Neural-network predictions for real and hypothetical materials.

ML-r²SCAN run on PtSrTeO6 [P312, no. 149], at 300 K finished: median lifetime (heat carriers) = 14.8 ps
ML-r²SCAN run on Cu2AgCsS2 [C2/m, no. 12], at 300 K finished: median lifetime (heat carriers) = 5.2 ps
ML-r²SCAN+rVV10 run on SnTeS [P3m1, no. 156], at 300 K finished: median lifetime (heat carriers) = 13.3 ps
ML-r²SCAN+rVV10 run on NaYS2 [R-3m], at 300 K finished: median lifetime (heat carriers) = 6.3 ps